Output of a DFT surrogate for possibly hypothetical materials.

We ran ML-r2SCAN on Rh2 Sn4 Sr3 [P-3m1] and found that its bulk modulus is 52 GPa.

We ran ML-r2SCAN on Rb1 Se1 Te2 Tl1 Zr1 [I4/mmm] and found that its bulk modulus is 21.9 GPa.